Estimates for ideal, clean interfaces

According to ML-estimated r2SCAN+rVV10, cubic V3Ge (100)/cubic BaSnO3 (100) (remark: this method failed a lab check: work of separation) has a work of separation of 2.76 J m⁻².
According to ML-estimated r2SCAN+rVV10, tetragonal PrOCl (001)/tetragonal PbClF (001) has a work of separation of 0.63 J m⁻².